Surrogate-model predictions for known or invented materials.

## Mn3F8(001) surface (P21/c)
ML-DFT (r2SCAN) results
predicted gap at face: 1.01 eV

## ScP7 (P21/c), (100) surface
ML-DFT (r2SCAN) results
predicted gap at face: 0.52 eV

## C2H6O6P2Ir(102) surface (P21/c)
ML-r²SCAN+rVV10 results
predicted gap at face: 0.87 eV

## K3ReClF6(111) surface (P4/mbm)
ML-DFT (r2SCAN) results
predicted gap at face: 2.14 eV

## Sr3MgTiO6(11-20) surface (R-3c)
ML-DFT (r2SCAN) results
predicted gap at face: 3.14 eV

## strontium disilicide(100) surface (Pnma)
ML-DFT (r2SCAN) results
predicted gap at face: 0.88 eV

## CsP15 (P-1), (100) surface
ML-r²SCAN+rVV10 results
predicted gap at face: 1.60 eV

## scandium arsenide(11-20) surface (P63mc)
ML-r²SCAN+rVV10 results
predicted gap at face: 0.70 eV

## TiMnCoGe(110) surface (F-43m)
ML-DFT (r2SCAN) results
predicted gap at face: 0.00 eV

## Ra2V3O9(101) surface (P21)
ML-DFT (r2SCAN) results
predicted gap at face: 0.95 eV

## Ba3In(GaO3)3 (R-3), (0001) surface
ML-DFT (r2SCAN) results
predicted gap at face: 2.90 eV

## Be3Al2C3 (R3m), (12-32) surface
ML-DFT (r2SCAN) results
predicted gap at face: 1.01 eV